Formula  Symmetry  System  Functional  Remark  Result
Ia-3 Sc2O3(100) on Pm-3m BaSnO3(100)  -  -  ML-r2SCAN+rVV10 with HSE06 band edges  -  valence offset (film less substrate) -0.04 eV
La2Ge2Si(10-1) surface  C2/m, monoclinic  -  ML-r2SCAN  -  adsorption energy of H by r2SCAN -0.17 eV
Y2Pt2Al  C2/c  Y and Al on each other's sites, charge: 0  ML-r2SCAN  -  energy to exchange two nearby atoms 1.98 eV
a-BaO–Bi2O3–La2O3 (58.2 mol% BaO, 22.7 mol% Bi2O3, 19.1 mol% La2O3)  -  -  ML-r2SCAN  a learned potential made the glass  static dielectric constant 17.2
Ga2CeS  I4_1/amd, tetragonal  -  ML-r2SCAN+rVV10  -  bulk modulus 73 GPa
In0.125Al0.375Ga0.5P/CdSe heterostructure (substrate: AlAs0.3125P0.6875(001))  -  -  ML-HSE06 + spin-orbit coupling  this method failed a lab check  hole barrier from the first layer into the second -0.11 eV
a-Ge47Si15Te13Se25 (at.%)  -  -  ML-r2SCAN+rVV10  a learned potential made the glass  density 4.66 g/cm³
K3Zn2PdF9  P-3m1  -  ML-r2SCAN  -  predicted band gap 1.86 eV
Ca2Pt4Ge5  Cmcm, orthorhombic  -  ML-HSE06  -  predicted band gap 0.00 eV
iridium  Fm-3m, cubic  Au in dilute solid solution  ML-r2SCAN  -  heat of solution from its element 1.44 eV
Ca4Te3Cl2  I-4m2, tetragonal  -  ML-r2SCAN+rVV10  -  shear modulus 12.6 GPa
LiTa2N3  P6_3/mcm, hexagonal  -  ML-r2SCAN  -  formation energy -1.28 eV per atom